Estimates, from a fitted model

# ML-estimated refractive index; ML-estimated high-frequency dielectric constant; ML-estimated bulk modulus [GPa]
Fe1.05Mn0.01Ge0.768Si0.192H6O6 | 1.69 2.89 69
LuMoS4F | 2.53 5.9 34
Ca3Al1.99In0.01H12O12 | 1.60 2.66 58
cesium phosphide (Cs3P) | 2.94 6.6 14
K2Mg2Se3O12 | 1.60 2.64 42
SbH2PbS2F3 | 2.15 4.54 25
SrCl2(Li2O)2 | 1.69 2.86 50
Ca2ZnP2(H2O5)2 | 1.65 2.81 72
iron iridium sulfide (FeIr2S4) | 3.73 14.5 120
CdTiSe3 | 3.39 11.8 53
Na2Ni2S3O12 | 1.61 2.67 60
N2H8Cd1.3Be0.7Te3O12 | 1.80 3.25 29
AlBSe3 | 2.52 5.8 34
Cs4Mn2CoBr10 | 1.78 3.21 15
Na6Te2ClO8F | 1.56 2.41 44
potassium germanide (K5Ge3) | 2.97 8.7 17
Sr3Hf3In3FeO15 | 2.05 4.10 160
P2_1/c NaNdP2H2PdO7 | 1.75 3.07 53
K2Co2S3O12 | 1.59 2.62 41
sodium thulium oxide (Na3TmO3) | 1.70 2.86 73
Cs3Sb0.4Bi1.6Cl9 | 1.89 3.54 14
NH4PbCl3 | 1.88 3.53 19
Ni3V4O12F2 | 2.05 4.07 90
SrAs2O4 | 1.84 3.40 35